Values estimated by a neural network for known or invented materials (not first-principles results).

sodium tetraselenoantimonate (P-1) by ML-r²SCAN and r²SCAN+rVV10 → electronic permittivity 5.26
Y2GaFeSiO8 (P-1) by ML-r²SCAN+U and HSE06 → electronic permittivity 3.70
Ca6PdSe8 (Fm-3m) by ML-r²SCAN → electronic permittivity 7.00
K6HgSe4 (P63mc) by ML-HSE06 → electronic permittivity 3.81
Li2VHO2 (P-3m1) by ML-HSE06, on the structure from r²SCAN → electronic permittivity 4.35
CdAlPSe (R3m) by ML-r²SCAN → electronic permittivity 6.95
Ca4ZrO6 (R-3c) by ML-r²SCAN → electronic permittivity 3.82
InGa3Sb4 (P-43m) by ML-HSE06 → electronic permittivity 14.2
lithium metaniobate (R-3c) by ML-HSE06 → electronic permittivity 5.09
PaO(BO3) (Pnna) by ML-HSE06 → electronic permittivity 3.56
Fr3Sc2AlF12 (P-1) by ML-r²SCAN → electronic permittivity 2.30
Sr2Bi2B2SeS7 (C2/m) by ML-HSE06 → electronic permittivity 6.76